These calculated values have been blurred a little, so none is exact

With approximate DFT-HSE06, we obtain for the nitrogen self-interstitial next to a gallium dopant on an aluminum site (N_i–Ga_Al) in AlN a (2+/+) level relative to the valence band maximum of 0.25 eV.
Calculations on a zinc dopant on an indium site (Zn_In) in bixbyite In2O3 with approximate DFT-HSE06 yield a (0/−) level relative to the valence band maximum of 0.65 eV.
Calculations on Nb on Hf's site next to Sc on Hf's site in monoclinic HfO2 (P21/c) with approximate DFT-HSE06 yield a (−/2−) level relative to the valence band maximum of 4.77 eV.
With approximate DFT-HSE06, we obtain for the oxygen self-interstitial (O_i) in alpha-quartz SiO2 (P3221) a (−/2−) level relative to the valence band maximum of 4.68 eV.
With approximate DFT-HSE06, we obtain for N on O's site next to Y on Zr's site in HfZrO4 (Pc) (an ordered alloy) (remark: the host may rearrange around N_O–Y_Zr(+6); N_O–Y_Zr(+6) may not be converged; the host may rearrange around N_O–Y_Zr(+4); N_O–Y_Zr(+4) may not be converged) a (6+/4+) level relative to the valence band maximum of 0.28 eV.
Calculations on the carbon vacancy next to a chlorine dopant on a carbon site (V_C–Cl_C) in 4H-SiC with approximate DFT-HSE06 (remark: Cl_C–v_C(+1) has rearranged away from the named sites; Cl_C–v_C(0) has rearranged away from the named sites) yield a (+/0) level relative to the valence band maximum of 2.45 eV.
Calculations on the nitrogen self-interstitial next to an aluminum dopant on a gallium site (N_i–Al_Ga) in GaN with approximate DFT-HSE06 yield a (+/0) level relative to the valence band maximum of 1.6 eV.
Calculations on a substitutional boron impurity next to a substitutional aluminum impurity (B_Si–Al_Si) in Si with approximate DFT-HSE06 yield a (−/2−) level relative to the valence band maximum of 0.55 eV.